Output of a DFT surrogate for known or invented materials.

ML-GGA-PBEsol run on trigonal Sc5Te6 in P-3m1 finished: electrical resistivity at 300 K = 54 micro-ohm cm
ML-GGA-PBEsol run on trigonal AgFe3N in P-3m1 finished: electrical resistivity at 300 K = 34.4 micro-ohm cm
ML-r²SCAN run on tetragonal SnLaBa in I4/mmm finished: electrical resistivity at 300 K = 174 micro-ohm cm
ML-r²SCAN run on monoclinic In7Ga in P2/m finished: electrical resistivity at 300 K = 14.3 micro-ohm cm
ML-GGA-PBEsol run on Ti2OSe2 in P63/m finished: electrical resistivity at 300 K = 86 micro-ohm cm
ML-GGA-PBEsol run on In6Ga2As3N in Cmce finished: electrical resistivity at 300 K = 71 micro-ohm cm
ML-r²SCAN run on tetragonal WTaNaKO6 in P4bm finished: electrical resistivity at 300 K = 19.6 micro-ohm cm
ML-PBEsol+SOC run on monoclinic In2Ho5Te2 in C2/m finished: electrical resistivity at 300 K = 97 micro-ohm cm
ML-r²SCAN run on tetragonal SnFe2Sc in I4/mmm finished: electrical resistivity at 300 K = 56 micro-ohm cm
ML-r²SCAN run on tetragonal Au3K in I4/mmm finished: electrical resistivity at 300 K = 13.2 micro-ohm cm
ML-r²SCAN run on rhombohedral Sn3Bi2Te6 in R3m finished: electrical resistivity at 300 K = 120 micro-ohm cm
ML-r²SCAN run on ScBSb2 in P4/nmm finished: electrical resistivity at 300 K = 25.3 micro-ohm cm
ML-GGA-PBEsol run on trigonal Ag3AuY2 in P-3m1 finished: electrical resistivity at 300 K = 33.3 micro-ohm cm
ML-r²SCAN run on trigonal Ni7FeTe4S9 in P-3m1 finished: electrical resistivity at 300 K = 62 micro-ohm cm
ML-r²SCAN run on rhombohedral Y5SbTe4 in R-3m finished: electrical resistivity at 300 K = 40.9 micro-ohm cm
ML-r²SCAN run on orthorhombic Ag2NiLa in Cmcm finished: electrical resistivity at 300 K = 31.4 micro-ohm cm
ML-GGA-PBEsol run on Ni2Pd in Immm finished: electrical resistivity at 300 K = 2.48 micro-ohm cm
ML-r²SCAN run on hexagonal Sn2Sc in P6_222 finished: electrical resistivity at 300 K = 27.4 micro-ohm cm
ML-r²SCAN run on tetragonal Rh15Ir5Zr16Ca4 in P4/mmm finished: electrical resistivity at 300 K = 23.8 micro-ohm cm
ML-GGA-PBEsol run on tetragonal PtFe8 in I4/mmm finished: electrical resistivity at 300 K = 7.5 micro-ohm cm
ML-r²SCAN run on rhombohedral Sc3Pu2Se5 in R-3m finished: electrical resistivity at 300 K = 110 micro-ohm cm
ML-r²SCAN run on trigonal W5Sc4C4N5 in P-3m1 finished: electrical resistivity at 300 K = 38.9 micro-ohm cm
ML-r²SCAN run on monoclinic PtRh4La2B4 in C2/m finished: electrical resistivity at 300 K = 44.4 micro-ohm cm
ML-r²SCAN run on orthorhombic Th5Sc2S8 in Fmmm finished: electrical resistivity at 300 K = 42.1 micro-ohm cm